Machine-learning estimates for real and hypothetical materials.

| Formula | Functional | Remark | Band offset CBM(ZnTe) − CBM(Cd0.125Mg0.875Te) [eV] |
|---|---|---|---|
| Cd0.125Mg0.875Te/ZnTe on CdTe(001) | ML-HSE06 + SOC | this method failed a lab check | -0.4 |